{"formula": "FeW2O4", "sg": "Pm, monoclinic", "xc": "ML-r2SCAN+U", "heat of formation [eV atom⁻¹]": -1.60}
{"formula": "Sr3AlPdRh2", "sg": "P3m1, trigonal", "xc": "ML-DFT (LDA)", "heat of formation [eV atom⁻¹]": -0.45}